Machine-learning estimates, not calculations

{"compound": "tetragonal PZT 50/50 (100) [perovskite (110)] deposited on tetragonal manganese(II) fluoride (100)", "method": "ML-predicted r²SCAN+rVV10", "interface separation energy [J/m²]": 1.3}
{"compound": "cubic barium zirconate (100) deposited on rhombohedral KSmS₂(101̄4)", "method": "ML-predicted r²SCAN+rVV10", "interface separation energy [J/m²]": 1.4}
{"compound": "I4/mcm CoSn2(101) on Fd-3m LiGa(110)", "method": "ML-predicted r²SCAN+rVV10", "interface separation energy [J/m²]": 1.3}
{"compound": "zinc-blende beryllium telluride (111)B deposited on trigonal lanthanum oxide (011̄1)", "method": "ML-predicted r²SCAN+rVV10", "interface separation energy [J/m²]": 1.2}
{"compound": "P63/mmc Ti3Al(10-10) on Fm-3m Co2MnGe(100)", "method": "ML-predicted r²SCAN+rVV10", "interface separation energy [J/m²]": 5}
{"compound": "rhenium(0001) on Mg-terminated potassium magnesium fluoride (001) (cubic perovskite type)", "method": "ML-predicted r²SCAN+rVV10", "remark": "this method failed a lab check: a work of adhesion's change between two substrates", "work of interfacial separation per unit area [J/m²]": 0.5}
{"compound": "Pm-3m ScPd3(111) on P4/nmm BaHfN2(001)", "method": "ML-predicted r²SCAN+rVV10", "remark": "this method failed a lab check: work of separation", "interface separation energy [J/m²]": 1.2}
{"compound": "titanium disilicide (010) (Cmcm) deposited on cubic ZrIr₃(100)", "method": "ML-predicted r²SCAN+rVV10", "interface separation energy [J/m²]": 5.5}
{"compound": "β-K₂SO₄(001) deposited on trigonal BaMg₂Bi₂(101̄1)", "method": "ML-predicted r²SCAN+rVV10", "interface separation energy [J/m²]": 0.5}
{"compound": "tetragonal ditantalum boride (101) deposited on MAX-phase Zr₂InN(0001)", "method": "ML-predicted r²SCAN+rVV10", "interface separation energy [J/m²]": 4.3}
{"compound": "β′-TaRu(110) deposited on cubic HfRu(100)", "method": "ML-predicted r²SCAN+rVV10", "interface separation energy [J/m²]": 5.5}
{"compound": "Pnnm RuAs2(001) on F-43m GaN(111)B", "method": "ML-predicted r²SCAN+rVV10", "interface separation energy [J/m²]": 2.8}